Task: estimate the ML-r2SCAN+rVV10 with HSE06 band edges result for PrCd (110) (Pm-3m) on ZrSe<sub>3</sub> (001) (P2<sub>1</sub>/m), fit 2 (remark: this method failed a lab check; 4f levels left out).
Answer: electron barrier 0.0 eV

Task: estimate the ML-r2SCAN+rVV10 with HSE06 band edges result for Au (100) (Fm-3m) on BAs (111)B (F-43m) (remark: this method failed a lab check).
Answer: electron barrier 1.5 eV

Q: What does ML-r2SCAN+rVV10 with HSE06 band edges give for Co<sub>2</sub>MnSi (110) (Fm-3m) on Zr<sub>3</sub>GeO<sub>8</sub> (103) (I-42m) (remark: this method failed a lab check)?
A: The electron barrier is 2.1 eV.

Task: estimate the ML-r2SCAN+rVV10 with HSE06 band edges result for Cr<sub>3</sub>C<sub>2</sub> (001) (Pnma) on Ba<sub>2</sub>CaWO<sub>6</sub> (110) (I4/m) (remark: this method failed a lab check).
Answer: electron barrier 0.6 eV

Task: estimate the ML-r2SCAN+rVV10 with HSE06 band edges result for Pd<sub>7</sub>Se<sub>4</sub> (110) (P2<sub>1</sub>2<sub>1</sub>2) on Sc<sub>2</sub>O<sub>3</sub> (100) (Ia-3) (remark: this method failed a lab check).
Answer: electron barrier 2.6 eV

Q: What does ML-r2SCAN+rVV10 with HSE06 band edges give for HfGe<sub>2</sub> (010) (Cmcm) on In<sub>2</sub>O<sub>3</sub> (110) (Ia-3) (remark: this method failed a lab check)?
A: The electron barrier is -0.5 eV.

Task: estimate the ML-r2SCAN+rVV10 with HSE06 band edges result for WC (11-20) (P-6m2) on MoO<sub>3</sub> (100) (Pnma) (remark: this method failed a lab check).
Answer: electron barrier 0.3 eV

Q: What does ML-r2SCAN+rVV10 with HSE06 band edges give for Yb (110) (Fm-3m) on KCl (100) (Fm-3m), fit 2 (remark: this method failed a lab check)?
A: The electron barrier is 0.6 eV.

Task: estimate the ML-r2SCAN+rVV10 with HSE06 band edges result for Fm-3m Pd(110) on I4/mmm XeF2(101) (remark: this method failed a lab check).
Answer: electron barrier 1.2 eV

Q: What does ML-r2SCAN+rVV10 with HSE06 band edges give for Ti<sub>5</sub>Te<sub>4</sub> (110) (I4/m) on Te (10-10) (P3<sub>1</sub>21) (remark: this method failed a lab check)?
A: The electron barrier is 0.3 eV.

Task: estimate the ML-r2SCAN+rVV10 with HSE06 band edges result for YIr<sub>2</sub> (110) (Fd-3m) on CdS (10-10) (P6<sub>3</sub>mc) (remark: this method failed a lab check).
Answer: electron barrier 0.2 eV

Q: What does ML-r2SCAN+rVV10 with HSE06 band edges give for Sr (10-11) (P6<sub>3</sub>/mmc) on ScAlN<sub>2</sub> (100) (Pmc2<sub>1</sub>) [wurtzite (11-20)] (remark: this method failed a lab check)?
A: The electron barrier is 1.7 eV.

Q: What does ML-r2SCAN+rVV10 with HSE06 band edges give for Fm-3m TaN(100) on P21 AsS2(100) (remark: this method failed a lab check)?
A: The electron barrier is 1.1 eV.

Q: What does ML-r2SCAN+rVV10 with HSE06 band edges give for Mo<sub>3</sub>B<sub>2</sub> (201) (P4/mbm) on CuAlTe<sub>2</sub> (110) (I-42d) (remark: this method failed a lab check)?
A: The electron barrier is 1.2 eV.

Task: estimate the ML-r2SCAN+rVV10 with HSE06 band edges result for FePt (001) (P4/mmm) on AlInAs<sub>2</sub> (100) (P-4m2) [zincblende (110)] (remark: this method failed a lab check).
Answer: electron barrier 0.5 eV

Q: What does ML-r2SCAN+rVV10 with HSE06 band edges give for ScAl<sub>3</sub> (110) (Pm-3m) on AgGaSe<sub>2</sub> (101) (I-42d), fit 3 (remark: this method failed a lab check)?
A: The electron barrier is 0.2 eV.